compound; space group; method; modulus of hydrostatic compression [GPa]
Ag₇InMg₂Sb₂; Cmmm; ML-r2SCAN meta-GGA; 71